Surrogate-model predictions for known or invented materials

ML-r2SCAN+rVV10 run on Be3MnNaCs3Cl13 (space group P2/c, no. 13) finished: valence-band hole effective mass = 8.8 m_0